Estimated by a model fitted to DFT

ML-r²SCAN+rVV10 predicts that P4/mmm CuAu(110) on F-43m CuCl(110) (remark: this method failed a lab check: work of separation) has a work of separation of 1 J/m².
ML-r²SCAN+rVV10 gives the tetragonal AlInP2(100) [zincblende (110)]/cubic SnTe(110) interface a work of separation of 0.5 J/m².
ML-r²SCAN+rVV10 gives the tetragonal Ba3In2O6(001)/cubic ZnFe2O4(100) interface a work of separation of 1.6 J/m².
ML-r²SCAN+rVV10 gives Fm-3m KI(110) on Pbam PbZrO3(100) a work of separation of 0.4 J/m².
ML-r²SCAN+rVV10 gives Fm-3m CoSi2(111) on Cmcm Hf3AlN(001) a work of separation of 3.2 J/m².
ML-r²SCAN+rVV10 gives the orthorhombic YGe3(010)/L12 PaIr3(100) interface a work of separation of 5.2 J/m².
ML-r²SCAN+rVV10 predicts that the Pt(111)–α-MoB-type MoB(112) interface (remark: this method has passed no lab check, and failed one on pairs that react) has a work of separation of 4.3 J/m².
ML-r²SCAN+rVV10 predicts that the Fe(110)–monazite-type LaPO4(010) interface (remark: this method failed a lab check: a work of adhesion's change between two substrates) has a work of separation of 0.8 J/m².
ML-r²SCAN+rVV10 gives Pnma CoB(001) on P-3m1 SiTe2(01-11) a work of separation of 2.5 J/m².
ML-r²SCAN+rVV10 predicts that the cubic Fe(100)/B2 TbZn(110) interface has a work of separation of 3.2 J/m².
ML-r²SCAN+rVV10 predicts that the α-Tl(10-11)/hexagonal Nb2GaC(10-10) interface has a work of separation of 1.3 J/m².
ML-r²SCAN+rVV10 gives the B1 NaH(100)/monoclinic TiS3(001) interface a work of separation of 0.4 J/m².
ML-r²SCAN+rVV10 gives the body-centered cubic V(110)/orthorhombic BaZnOS(110) interface (remark: this method failed a lab check: work of separation) a work of separation of 2.9 J/m².
ML-r²SCAN+rVV10 predicts that the Pt3Sn(111)–B-type pentoxide-type Ta2O5(100) interface (remark: this method failed a lab check: a work of adhesion's change between two substrates) has a work of separation of 0.9 J/m².
ML-r²SCAN+rVV10 gives the cubic Fe4N(100)/orthorhombic NaAlF4(010) interface (remark: this method failed a lab check: work of separation) a work of separation of 0.4 J/m².
ML-r²SCAN+rVV10 gives P63/mmc TlInS2(10-12) on P31c Si3N4(10-10) a work of separation of 1.2 J/m².
ML-r²SCAN+rVV10 predicts that F-43m InAs(110) on R-3m RbTbSe2(10-14) has a work of separation of 0.4 J/m².
ML-r²SCAN+rVV10 gives the orthorhombic BiInO3(110)/cubic SrS(100) interface a work of separation of 0.8 J/m².
ML-r²SCAN+rVV10 predicts that P-3m1 PtS2(0001) on P-3m1 MgBe2N2(0001) has a work of separation of 0.4 J/m².
ML-r²SCAN+rVV10 predicts that the tetragonal Ti5Se4(110)/tetragonal VNi3(001) interface has a work of separation of 2.2 J/m².
ML-r²SCAN+rVV10 predicts that Sn(100) on Zr-ended Zr2SnC(0001) (211 MAX structure) (remark: this method has passed no lab check, and failed one on pairs that react) has a work of separation of 3.2 J/m².
ML-r²SCAN+rVV10 gives the La(111)–rutile-type SnO2(110) interface (remark: this method failed a lab check: a work of adhesion's change between two substrates) a work of separation of 3.2 J/m².
ML-r²SCAN+rVV10 gives the orthorhombic PbBr2(001)/trigonal PtS2(0001) interface a work of separation of 0.2 J/m².
ML-r²SCAN+rVV10 gives P-3m1 ZrTe2(0001) on Fddd Ag2SO4(001) (remark: this method failed a lab check: work of separation) a work of separation of 0.4 J/m².